Q: What does ML-r2SCAN on a learned potential's paths give for O vacancy migration in Ca₂B₆O₁₁ (space group #122) (ion charge: 2, path: the easiest)?
A: The migration barrier is 1.0 eV.

Task: estimate the ML-r2SCAN result for a HfN/AlGaSb₂ (001) stack.
Answer: interface energy 1.0 J/m²

Q: What does ML-r2SCAN+D4 give for the (001) surface of CuNiAs2P2 (space group P21)?
A: The work function is 5.0 eV.

Q: What does ML-r2SCAN give for ScCeSrO₅ (space group #4) (T/K = 300)?
A: The isotopically pure lattice thermal conductivity is 2.7 W/(m K).

Q: What does ML-r2SCAN give for a (0001)-oriented Ni₇U₃B₂ surface (space group #194)?
A: The adsorption energy of F by r2SCAN is -2.3 eV.

Q: What does ML-r2SCAN+rVV10 give for In7As5Te3 (space group Cc)?
A: The electron effective mass is 0.06 electron masses.

Task: estimate the ML-r2SCAN+rVV10 with HSE06 band edges result for TaO₂ (100) deposited on ZnSnO₃ (112̄0) (remark: this method failed a lab check).
Answer: electron barrier -0.4 eV

Q: What does ML-r2SCAN+rVV10 give for non-crystalline (SnO₂)₀.₆₀₆(GeO₂)₀.₁₇(ZnO)₀.₁₆(In₂O₃)₀.₀₆₄ (remark: a learned potential made the glass)?
A: The formation energy is -1.7 eV/atom.